Machine-learning estimates, not calculations

Formula, Theory, Remark, Work of separation [J/m²]
P6/mmm LaGa2(10-12) on R-3m KNdS2(10-14), estimated r2SCAN+rVV10, this method failed a lab check: work of separation, 1.13
calcium cyanamide (01-12) on top of CuRhO2(10-14), estimated r2SCAN+rVV10, -, 0.67
dysprosium dihydride (110) on top of RbSmSe2(10-14), estimated r2SCAN+rVV10, this method failed a lab check: work of separation, 0.88
P6/mmm ZrB2(11-20) on Fm-3m Pt(111), estimated r2SCAN+rVV10, -, 5.25
dimolybdenum carbide (101) covered by vanadium(110), estimated r2SCAN+rVV10, "this method has passed no lab check, and failed one on pairs that react", 5.13
W-terminated ditungsten boride (001) covered by tungsten(110), estimated r2SCAN+rVV10, "this method has passed no lab check, and failed one on pairs that react", 6.61
ScPt3(100) on top of tungsten disilicide (001), estimated r2SCAN+rVV10, -, 4.56
diniobium carbide (011) on top of thallium(0001), estimated r2SCAN+rVV10, -, 1.69
lead fluoride (111) on top of scandium niobate (010), estimated r2SCAN+rVV10, -, 0.92
FeCo(110) on top of strontium fluoride (110), estimated r2SCAN+rVV10, this method failed a lab check: work of separation, 0.67
YRh2(110) on top of RbLuSe2(10-14), estimated r2SCAN+rVV10, this method failed a lab check: work of separation, 1.31
LaPt2(111) on top of tantalum(110), estimated r2SCAN+rVV10, -, 3.43
arsenic(0001) on top of bismuth oxyselenide (101), estimated r2SCAN+rVV10, this method failed a lab check: work of separation, 0.35
silver(111) on top of Co2MnAl(100), estimated r2SCAN+rVV10, -, 2.77
Hf(0001) on TiSi(110) (FeB structure), estimated r2SCAN+rVV10, "this method has passed no lab check, and failed one on pairs that react", 3.22
SrSn(001) on top of iridium oxide (110), estimated r2SCAN+rVV10, -, 2.6